Estimates, from a fitted model

Columns: ML-estimated total thermal conductivity [W m⁻¹ K⁻¹]; ML-estimated Debye temperature Θ_D [kelvin]; ML-estimated volume per atom V₀ [Å³]
NaCr₂CdSb₅, 2.76 178 25.1
RuNb₃ (Im3̄), 32.5 393 16.75
Ni4PbAs3, 17.9 273 15.31
CaTb₂MnS₅, 1.33 291 21.2
Mg₃As₂Se, 1.65 323 21.9
Nd₃Na₂ReS₂O₁₁, 1.60 360 13.72
Co₃Pb₄, 6.9 175 19.53
YbLi2Ga2BO7, 4.47 494 10.76